A fitted model's guesses (not calculations).

| Formula | Symmetry | System | Functional | Heat of solution from its element [eV] |
|---|---|---|---|---|
| body-centered cubic nickel | - | Rh at infinite dilution | ML-r2SCAN meta-GGA | 0.2 |
| Pd | Fm-3m | dilute Cr solute | ML-r2SCAN meta-GGA | -0.7 |